Estimates, from a fitted model

# ML-estimated E_g [eV]; ML-estimated Debye temperature θ_D [kelvin]; ML-estimated bulk modulus [GPa]; ML-estimated point of fusion [K]
La₀.₇₅Nd₁.₂₅O₃ | 4.9 359 128 2400
Na₀.₉₅Li₀.₀₅SbP₂S₆ | 2.4 214 20.3 740
As2 Be2 Sr1 | 1.4 393 69 1800
Bi1 Ga1 P2 Se6 | 1.4 177 31.9 860
B3 F28 Rb1 Sn9 | 4.9 175 15.0 540
Bi1 O4 Rb1 Si1 | 3.8 292 43.4 1200
Gd₂Te₁.₇₅Se₀.₂₅S | 1.2 213 57 1700
Ru₀.₉₅Br₀.₀₅S₁.₉₂ | 1.4 527 182 1800
Gd1 Rb1 Te3 Zn1 | 2.0 153 21.8 1300
SiS0.96Se0.04 | 1.7 335 31.2 1100
Al3 Pr1 S6 | 2.9 341 56 1500
Be1 Ge1 K2 Se4 | 2.6 206 22.9 1100
Li2MgGe | 0.9 463 42.7 1200
Ba₂Zn₀.₉₅Ni₀.₀₅TeO₆ | 3.6 364 126 1800
GaCo₀.₀₃Cu₀.₉₇O₂ | 2.6 474 190 1700
Ag6 Mn1 Se4 | 0.65 156 59 1100